# ML estimates for known or invented materials

Y<sub>0.65</sub>Al<sub>0.31</sub>Zr<sub>0.04</sub>O<sub>1.52</sub> glass by ML-r2SCAN+rVV10 (remark: a learned potential made the glass) => density 4.6 g/cm³
glassy Co<sub>0.73</sub>Fe<sub>0.18</sub>B<sub>0.09</sub> by ML-r²SCAN (remark: a learned potential made the glass) => density 8.4 g/cm³
amorphous Co46P48C6 by ML-r²SCAN (remark: a learned potential made the glass) => density 5.9 g/cm³
Ge<sub>0.39</sub>Te<sub>0.28</sub>Se<sub>0.33</sub> glass by ML-r2SCAN+rVV10 (remark: a learned potential made the glass) => density 4.9 g/cm³